Estimated by a model fitted to DFT

orthorhombic Rb2Se3 (010)/monoclinic Sr2B2O5 (001) | ML-predicted r2SCAN+rVV10 | work of separation 0.49 J/m²
monoclinic Pd5B2 (100)/rhombohedral B6As (10-11) | ML-predicted r2SCAN+rVV10 (remark: this method failed a lab check: work of separation) | work of separation 3.1 J/m²